Estimated by a model fitted to DFT

Compound & Symmetry & System & Functional & Remark & Result \\
\hline
zinc-blende InP & F-43m & nearest-neighbour pair of the Li_In substitutional defect and the Ga-on-P substitution & surrogate HSE06 & shallow levels aren't counted & location of ε(-1/-2) above the valence band edge 1.32 eV \\
fluorite CeO2 & - & extra, interstitial Cr atom beside In substituting for Ce & ML-HSE06 & shallow levels aren't counted & +3/+2 level relative to the VBM 1.59 eV \\
germanium & - & complex of a hydrogen atom at an interstitial site and an extra, interstitial manganese atom & ML-HSE06 & shallow levels aren't counted & E(+1/0) − E_VBM 0.28 eV \\
zinc-blende GaP & - & W on the Ga sublattice immediately neighbouring the Li interstitial & estimated HSE06 & shallow levels aren't counted & position of the +2/+1 level above the VBM 1.05 eV \\